W on Cd2SeTe(110) was studied in ML-r2SCAN meta-GGA, where its areal energy density of the interface equals 1.99 J/m².